Rough figures, taken from calculations and perturbed at random

Q: What does approximate HSE06 give for O-site N adjacent to O-site C (NO–CO) in corundum (Al2O3)?
A: The (0/-) defect level above the top of the valence band is 4.46 eV.

Task: estimate the approximate HSE06 result for Hf-site Y adjacent to Hf-site Mg (YHf–MgHf) in ferroelectric orthorhombic HfO2 (remark: the host may rearrange around Mg_Hf(+1)).
Answer: binding energy (energy cost of separating the pair) for (Mg(Hf)-Y(Hf))^{×} from Mg(Hf)^{•} + Y(Hf)′ 1 eV

Task: estimate the approximate HSE06 result for O-site N adjacent to Ga-site Al (NO–AlGa) in beta-Ga2O3.
Answer: binding energy (energy cost of separating the pair) for neutral pair from neutral constituents -0.33 eV

Task: estimate the approximate HSE06 result for C on O's site next to C on Si's site in alpha-quartz SiO2 (P3221) (remark: C_O–C_Si(-2) has rearranged away from the named sites).
Answer: binding energy (energy cost of separating the pair) for (C(O)-C(Si))′′ from C(O)′′ + C(Si)^{×} 1.98 eV

Q: What does approximate HSE06 give for a vacancy of Si next to a vacancy of Si in 4H-SiC (P63mc) (remark: v_Si–v_Si(0) can rearrange into a lower defect; v_Si can rearrange into a lower defect)?
A: The binding energy (energy cost of separating the pair) for neutral pair from neutral constituents is 0.72 eV.

Q: What does approximate HSE06 give for a vacancy on the N sublattice adjacent to B-site C (VN–CB) in c-BN (remark: C_B–v_N can rearrange into a lower defect; v_N can rearrange into a lower defect)?
A: The binding energy (energy cost of separating the pair) for (C(B)-V(N))^{•} from C(B)^{•} + V(N)^{×} is 1.9 eV.

Task: estimate the approximate HSE06 result for N-site S adjacent to Al-site Li (SN–LiAl) in AlN.
Answer: binding energy (energy cost of separating the pair) for (Li(Al)-S(N))^{•} from Li(Al)^{×} + S(N)^{•} 1.03 eV

Q: What does approximate HSE06 give for interstitial F adjacent to Ca-site La (F(i)–La(Ca)) in fluorite CaF2 (remark: the host may rearrange around La_Ca–F_i(-1); the host may rearrange around La_Ca–F_i(-2))?
A: The (-/2-) defect level below the bottom of the conduction band is -0.21 eV.

Task: estimate the approximate HSE06 result for a substitutional Sb dopant adjacent to a substitutional Pt dopant (SbSi–PtSi) in Si.
Answer: binding energy (energy cost of separating the pair) for (Pt(Si)-Sb(Si))^{×} from Pt(Si)′ + Sb(Si)^{•} 0.43 eV

Q: What does approximate r2SCAN give for Ge migration by the vacancy mechanism in GaAs (F-43m) (zinc-blende, on Ga's site, paired with a vacancy of Ga, charge -2)?
A: The energy barrier for three-dimensional migration is 2.12 eV.

Task: estimate the approximate HSE06 result for Hf-site Ta adjacent to Hf-site Sr (TaHf–SrHf) in monoclinic HfZrO4 (Pc) (an ordered alloy) (remark: the host may rearrange around Sr_Hf–Ta_Hf(+2); the host may rearrange around Sr_Hf–Ta_Hf(+1)).
Answer: (2+/+) defect level above the top of the valence band 0.32 eV

Q: What does approximate HSE06 give for N on O's site in hexagonal La2O3 (P-3m1) (remark: the host may rearrange around N_O(+5); N_O(+5) may not be converged; N_O(+4) may not be converged)?
A: The (5+/4+) defect level below the bottom of the conduction band is 4.2 eV.

Q: What does approximate HSE06 give for Mg-site Ti adjacent to O-site F (TiMg–FO) in MgO?
A: The (3+/2+) defect level below the bottom of the conduction band is 3.95 eV.

Task: estimate the approximate r2SCAN result for migration of the Hf(In)–V(In) pair in bixbyite In2O3 (q=-2).
Answer: energy barrier for three-dimensional migration 3.04 eV

Task: estimate the approximate HSE06 result for a vacancy of C next to interstitial H in C (Fd-3m).
Answer: binding energy (energy cost of separating the pair) for Fermi level in the middle of the gap 5.95 eV

Task: estimate the approximate r2SCAN result for Cl migration by the interstitial mechanism in GaN (P63mc) (wurtzite, charge +1).
Answer: energy barrier for three-dimensional migration 0.8 eV